Rough figures, taken from calculations and perturbed at random

approximate r2SCAN predicts that zinc migration by the interstitial mechanism in SiO2 (space group P3221) (α-quartz, charge 0) has a migration barrier (along [0 0 1]) of 0.59 eV.

approximate HSE06 gives a single Ga atom replacing Hf paired with one W atom in place of a host Hf atom at nearest-neighbour distance in Hf0.5Zr0.5O2 in hafnia's polar orthorhombic form, with Hf and Zr in alternate (001) planes (remark: some electrons of Ga_Hf–W_Hf(-7) may be the host's own; Ga_Hf–W_Hf(-7) may not be converged; the host may rearrange around Ga_Hf–W_Hf(-7); some electrons of Ga_Hf(-3) may be the host's own; the host may rearrange around Ga_Hf(-3); some electrons of W_Hf(-4) may be the host's own; a level of Ga_Hf–W_Hf may be missing) an energy lowering upon pairing, Ga_Hf(-3) + W_Hf(-4) → Ga_Hf–W_Hf(-7) of -0.59 eV.

approximate HSE06 gives B at a site normally held by Si directly beside substitutional Te on the Si site in diamond cubic Si (space group Fd-3m) a binding energy (Fermi level at the valence band's top) of 1.1 eV.

approximate HSE06 gives Al on Sc's site next to N on O's site in cubic Sc2O3 (space group Ia-3) (remark: the host may rearrange around Al_Sc–N_O(+3)) a +4/+3 level below the conduction band minimum of 4.23 eV.

approximate HSE06 predicts that the nearest-neighbour configuration of N occupying one O site and a single Sc atom replacing Hf in monoclinic HfO2 has a +2/+1 level, VBM-referenced of 2.25 eV.

approximate HSE06 gives the Ge_Zr substitutional defect directly beside a single C atom replacing O in monoclinic ZrO2 a (+2/-2) level measured from the valence band maximum of 2.95 eV.

approximate HSE06 gives the 1NN complex of one S atom in place of a host As atom with a vacancy left by a missing As atom in In0.5Ga0.5As, with In and Ga in alternate (001) planes (the real alloy is mostly random) a binding energy for all-neutral constituents of 0.09 eV.

approximate HSE06 predicts that Mg occupying one Si site as a nearest neighbour of the Mg-on-Si substitution in 4H-SiC (remark: Mg_Si–Mg_Si(-4) may not be converged; Mg_Si–Mg_Si can rearrange into a lower defect) has a depth of the -3/-4 level below the CBM of 0.15 eV.

approximate HSE06 gives the N_P-P_In complex in zinc-blende InP (space group F-43m) a transition level for +2/0 relative to the VBM of 0.76 eV.

approximate HSE06 gives the nearest-neighbour pair of Zr on the Y sublattice and the Y monovacancy in bixbyite Y2O3 a binding energy, neutral complex from neutral partners of 3.93 eV.

approximate HSE06 gives Ca on the B site paired with a B vacancy [-4] in BAs (zinc-blende) (remark: The guest and the vacancy have formal charges of one sign, so they may repel, and be kept together only by the definition; The r2SCAN search in 216 sites also met a path whose top is at only about 3.2 eV) a kinetic barrier to long-range diffusion (in all three dimensions) of 4.18 eV.

approximate HSE06 gives interstitial Sn with charge +2 in Si2N2O (orthorhombic) a migration enthalpy (along [0 0 1]) of 0.89 eV.

approximate HSE06 gives the 1NN complex of H at an interstitial site with C occupying one As site in cubic GaAs a pair binding energy at total charge 0 of 1.33 eV.

approximate HSE06 predicts that Ca on Al's site next to Cl on O's site in alpha-Al2O3 (space group R-3c) has a binding energy of the +1 complex of 0.83 eV.

approximate HSE06 gives a Cl atom occupying a Se site next to Cl in place of one Se atom in 2H-WSe2 (space group P63/mmc) a transition level above valence band (0/-1) of 1.22 eV.

approximate HSE06 gives the -1 state of F on interstitial sites in Ge (space group Fd-3m) (diamond-cubic) an energy barrier for diffusion (excluding formation) (in all three dimensions) of 0.73 eV.

approximate HSE06 predicts that N substituting for O paired with substitutional Zn on the Ga sublattice in beta-Ga2O3 (space group C2/m) (remark: N_O–Zn_Ga(+6) is lower with its parts further apart; N_O–Zn_Ga(+6) may not be converged) has a pair binding energy (N_O(+4) + Zn_Ga(+1) + h⁺ → N_O–Zn_Ga(+6)) of 1.47 eV.

approximate HSE06 predicts that carbon in place of one gallium atom next to germanium at a gallium site in wurtzite GaN has a +2/+1 level, VBM-referenced of 2.32 eV.

approximate HSE06 predicts that substitutional C on the Si site directly beside Hf at a site normally held by Si in beta-Si3N4 has a fixed-charge binding energy (q = -3) of 1.69 eV.

approximate HSE06 predicts that Si occupying one Ga site and the In monovacancy side by side in InGaZnO4 (space group P2/m) (an ordered alloy) (remark: Si_Ga–v_In can rearrange into a lower defect) has a E_C − ε(-1/-2) of 1.88 eV.

approximate HSE06 gives diffusing Li interstitials carrying total charge +1 in GaSb (zinc-blende) a migration enthalpy (in all three dimensions) of 0.46 eV.

approximate HSE06 gives one Mg atom in place of a host Al atom directly beside Zn occupying one Al site in wurtzite AlN a +1/0 thermodynamic level (from VBM) of 0.28 eV.

approximate HSE06 predicts that a nearest-neighbor pair of Ga substituting for Zn and Ag in place of one Zn atom in B4 ZnO has a binding energy of the +1 complex of 0.03 eV.

approximate HSE06 predicts that a vacancy on the N site beside Si on the B site in BN (space group F-43m) has a thermodynamic charge transition level (0/-1) from the valence band of 3.98 eV.